monoclinic C14H10O4S2 (C2/c, no. 15) by ML-r²SCAN+rVV10 -> estimated E_gap 2.59 eV
orthorhombic IrV15B16 (Pmm2, no. 25), (001) face by ML-r2SCAN -> workfunction 4.59 eV
boron nitride (110) [F-43m] on RbO (013) [Immm], lattice match 3 by ML-r²SCAN+rVV10 with HSE06 band edges -> ΔE_v (film relative to the substrate) -3.42 eV
monoclinic IrNaCs3O4 (C2/c, no. 15) by ML-HSE06 -> estimated E_gap 2.46 eV
film of RbLuO2 (0001) [R-3m] on iridium trifluoride (10-14) [R-3c] by ML-r²SCAN+rVV10 (remark: this method failed a lab check) -> work of separation W_sep 1.13 J m-2
amorphous Si-doped BaO (11 cation % Si) by ML-r²SCAN with HSE06's shift (remark: a learned potential made the glass; this method failed a lab check) -> estimated band gap energy by the Tauc method 3.75 eV
single-layer α-In2Se3 (octahedral indium down) contacted by iridium (111) by ML-r²SCAN+rVV10 with HSE06 band edges (remark: this method failed a lab check) -> n-type Schottky barrier -0.28 eV
amorphous gallium-silicon-selenium (9 at.% Ga, 7 at.% Si and 84 at.% Se) by ML-r²SCAN+D3 (remark: a learned potential made the glass) -> estimated band gap excluding tail states 1.49 eV
tetragonal Sn5Co2La3Ge2 (I4mm, no. 107) by ML-r2SCAN -> bulk resistivity at room temperature 44.4 μΩ·cm
calcium oxide (100) [Fm-3m] on lanthanum vanadate (001) [P21/c] by ML-r²SCAN+rVV10 with HSE06 band edges -> ΔE_v (film relative to the substrate) 1.89 eV
K5Ba5Li5Mg5As4P6 (Pmma), K and Mg on each other's sites, charge: 0 by ML-r2SCAN -> energy required to interchange two atoms on nearby lattice sites 1.51 eV
Mn (I-43m), dilute Si solute by ML-r2SCAN -> solution energy referenced to the solute's elemental chemical potential -0.95 eV